## largely disordered BaW/a-ZrO2, with 2 interfacial O atoms per nm²
ML-r2SCAN results
remark: a learned potential made the glass; this method failed a lab check
effective work function (EWF): 3.37 eV

## AgIr/a-HfO2
ML-r2SCAN results
remark: a learned potential made the glass; this method failed a lab check
effective work function (EWF): 4.10 eV

## crystalline Mo3W on amorphous Al2O3 with 2 O/nm² between them
ML-r2SCAN results
remark: a learned potential made the glass; this method failed a lab check
effective work function (EWF): 4.30 eV

## Tl3Y/a-ZrO2
ML-r2SCAN results
remark: a learned potential made the glass; this method failed a lab check
effective work function (EWF): 3.60 eV

## BaTa on amorphous HfSiO4 with 2 O/nm² between them
ML-r2SCAN results
remark: a learned potential made the glass; this method failed a lab check
effective work function (EWF): 3.54 eV

## crystalline Ni3Ru on amorphous SiO2
ML-r2SCAN results
remark: a learned potential made the glass; this method failed a lab check
effective work function (EWF): 4.66 eV

## crystalline Al3NbN4/a-Al2O3
ML-r2SCAN results
remark: a learned potential made the glass; this method failed a lab check
effective work function (EWF): 3.46 eV

## MnSi on amorphous Al2O3 with 7 O/nm² between them
ML-r2SCAN results
remark: a learned potential made the glass; this method failed a lab check
effective work function (EWF): 4.95 eV

## OsTi/a-Al2O3, with 7 interfacial O atoms per nm²
ML-r2SCAN results
remark: a learned potential made the glass; this method failed a lab check
effective work function (EWF): 4.43 eV

## Pb3Bi/a-Al2O3
ML-r2SCAN results
remark: a learned potential made the glass; this method failed a lab check
effective work function (EWF): 4.11 eV

## Cd3Si/a-Al2O3
ML-r2SCAN results
remark: a learned potential made the glass; this method failed a lab check
effective work function (EWF): 3.93 eV

## largely disordered PbTi/a-ZrO2, with 2 interfacial O atoms per nm²
ML-r2SCAN results
remark: a learned potential made the glass; this method failed a lab check
effective work function (EWF): 3.69 eV

## crystalline Hf3V on amorphous Al2O3 with 7 O/nm² between them
ML-r2SCAN results
remark: a learned potential made the glass; this method failed a lab check
effective work function (EWF): 3.38 eV

## Y3Co on amorphous Al2O3
ML-r2SCAN results
remark: a learned potential made the glass; this method failed a lab check
effective work function (EWF): 3.36 eV

## crystalline IrTa/a-HfSiO4
ML-r2SCAN results
remark: a learned potential made the glass; this method failed a lab check
effective work function (EWF): 4.53 eV

## crystalline Nb3Al/a-ZrO2, with 4.5 interfacial O atoms per nm²
ML-r2SCAN results
remark: a learned potential made the glass; this method failed a lab check
effective work function (EWF): 3.81 eV